Crystal  Theory  Remark  Static dielectric constant
Zr–As–Se–S glass (32 at.% Zr, 49 at.% As, 13 at.% Se and 6 at.% S)  ML-r2SCAN meta-GGA  a learned potential made the glass  20.6
In–Se glass (55 at.% In and 45 at.% Se)  ML-r2SCAN meta-GGA  a learned potential made the glass  25.5
HfZrAlOx glass (Hf:Zr:Al = 49:25:26)  ML-r2SCAN meta-GGA  a learned potential made the glass  17.9
In-Sr-O-N glass (cation ratio In:Sr = 83:17, N/(N+O) = 0.63)  ML-r2SCAN meta-GGA  a learned potential made the glass  18.3
Ga–Ge–N glass (11 at.% Ga, 21 at.% Ge and 68 at.% N)  ML-r2SCAN meta-GGA  a learned potential made the glass  9.7
TaGeOx glass (Ta:Ge = 56:44)  ML-r2SCAN meta-GGA  a learned potential made the glass  12.1
amorphous In55Ga27Sn18 oxide  ML-r2SCAN meta-GGA  a learned potential made the glass  14.9
glassy Hf–C (92 at.% Hf and 8 at.% C, density 2.293 g/cm³)  ML-r2SCAN meta-GGA  a learned potential made the glass  16.7
TiTaLuOx glass (Ti:Ta:Lu = 41:33:26)  ML-r2SCAN meta-GGA  a learned potential made the glass  20.8
Al-Si-Hf-Zr-O-N glass (cation ratio Al:Si:Hf:Zr = 37:35:21:7, N/(N+O) = 0.44)  ML-r2SCAN meta-GGA  a learned potential made the glass  12.1
Si-Zr-O-N glass (cation ratio Si:Zr = 94:6, N/(N+O) = 0.29)  ML-r2SCAN meta-GGA  a learned potential made the glass  5.68
Al–N glass (79 at.% Al and 21 at.% N, density 2.102 g/cm³)  ML-r2SCAN meta-GGA  a learned potential made the glass  13.5
Al–As–Te glass (27 at.% Al, 4 at.% As and 69 at.% Te)  ML-r2SCAN meta-GGA  a learned potential made the glass  16.5
In–Se glass (38 at.% In and 62 at.% Se)  ML-r2SCAN meta-GGA  a learned potential made the glass  18.3
amorphous Si64Ca17B16Y3 oxynitride with 39% N  ML-r2SCAN meta-GGA  a learned potential made the glass  7.6
SnGeInOx glass (Sn:Ge:In = 73:18:9)  ML-r2SCAN meta-GGA  a learned potential made the glass  13.9
Ge–Si–Te glass (19 at.% Ge, 48 at.% Si and 33 at.% Te)  ML-r2SCAN meta-GGA  a learned potential made the glass  16.3
silicon zirconium hafnium oxide glass (Si0.38Zr0.36Hf0.26O2)  ML-r2SCAN meta-GGA  a learned potential made the glass  12.5
tantalum phosphorus aluminum oxide glass (P/(Ta+P+Al) = 0.18, Al/(Ta+P+Al) = 0.05)  ML-r2SCAN meta-GGA  a learned potential made the glass  14.3
Hf–Te–Se glass (26 at.% Hf, 16 at.% Te and 58 at.% Se)  ML-r2SCAN meta-GGA  a learned potential made the glass  19.0
HfAlYOx glass (Hf:Al:Y = 35:34:31)  ML-r2SCAN meta-GGA  a learned potential made the glass  15.8
SiZnGaOx glass (Si:Zn:Ga = 58:22:20)  ML-r2SCAN meta-GGA  a learned potential made the glass  6.29
amorphous Ge17Te76Se7  ML-r2SCAN meta-GGA  a learned potential made the glass  27.7
amorphous Ge23Zn17Te49S11  ML-r2SCAN meta-GGA  a learned potential made the glass  20.3
Si-La-B-Al-O-N glass (cation ratio Si:La:B:Al = 75:11:9:5, N/(N+O) = 0.41)  ML-r2SCAN meta-GGA  a learned potential made the glass  8.1
TaBiSnOx glass (Ta:Bi:Sn = 52:31:17)  ML-r2SCAN meta-GGA  a learned potential made the glass  21.3
TeBiGeOx glass (Te:Bi:Ge = 70:27:3)  ML-r2SCAN meta-GGA  a learned potential made the glass  23.4
ZrSiAlOx glass (Zr:Si:Al = 43:41:16)  ML-r2SCAN meta-GGA  a learned potential made the glass  10.7
YWHfOx glass (Y:W:Hf = 42:34:24)  ML-r2SCAN meta-GGA  a learned potential made the glass  15.9
Nb–P–Se glass (11 at.% Nb, 17 at.% P and 72 at.% Se)  ML-r2SCAN meta-GGA  a learned potential made the glass  12.0
amorphous Ta93Ba7 oxynitride with 83% N  ML-r2SCAN meta-GGA  a learned potential made the glass  25.1
amorphous Ge17As9Si9Se65  ML-r2SCAN meta-GGA  a learned potential made the glass  7.8